Estimates, from a fitted model

# ML-estimated resistivity [μΩ cm]; ML-estimated modulus of compression [GPa]; ML-estimated formation enthalpy [eV/atom]
PrCuAsO: 263 100 -1.88
NdCo1.46Ir0.25As2: 131 95 -0.83
MnSi12: 60 104 -0.02
Ti4W2O: 105 220 -0.84
Ca2Pt2Pb: 28.2 77 -0.79
Mn0.3866Cu0.3866Si0.1933Tl0.3333: 133 72 0.03
TiMgCo2: 22.8 148 -0.24
Ba3P2N2 (P21/m): 205 39.7 -0.95
Zr2NO: 45.0 212 -2.42
Ce2Ag2Sn: 116 60 -0.49
LaAl1.2Si0.8: 54 78 -0.67
WNb2: 11.7 218 -0.03
PrSb12Rh4: 248 96 -0.46
Mo0.95Ta0.05: 6.8 263 -0.03
CrPdGe: 287 121 -0.32
Ba3Co4Ge4: 142 51 -0.41
ZrAl0.196H1.764 (I4/mmm): 51 113 -0.55
YTbC: 99 72 -0.49
Si4V2O (Fd-3m): 191 169 -0.81
Sb2Cu: 31.1 71 -0.03
Al3Pd3Zr: 46.3 148 -0.88
PrFe2Pd2C: 156 137 -0.39
NbRh4: 19.4 264 -0.35
YbCo2Sn: 50 120 -0.35
Zn0.9Pd0.1: 13.1 94 -0.22
ZnCr2As2: 122 81 -0.28
SmMn0.85Pt0.15Si: 249 91 -0.72
Pt3O: 52 226 -0.11
AgIr2O6: 136 159 -0.60
Ce0.91Co0.09As2: 281 79 -1.11
SrRu2B9: 87 204 -0.39
InPdP: 105 110 -0.46